Values estimated by a neural network for real and hypothetical materials (not calculations):

crystal	space group	system	functional	remark	result
Fe$_{63}$In$_7$Si$_{10}$P$_{20}$ amorphous alloy (at.%)	-	-	ML-DFT-r2SCAN	a learned potential made the glass	formation energy relative to the pure elements -0.09 eV per atom
Li3Co2GaO6	C2/m	neutral O vacancy, O-rich	ML-r2SCAN+U	-	formation enthalpy 4.52 eV
(102)-oriented V$_2$Ni$_9$As surface	#123	-	ML-r2SCAN+rVV10	-	surface energy γ 2.40 J m⁻²
LiY$_5$AgIr$_3$Se$_{13}$	#6	-	ML-DFT-r2SCAN	-	electron effective mass 0.78 m_0